As2Ca6I3N (space group C2/m) / ML-r²SCAN+rVV10 / mean electron mass 0.6 electron masses
Cl2Cs3F4Na3 (space group Immm) / ML-r²SCAN+rVV10 / mean electron mass 0.5 electron masses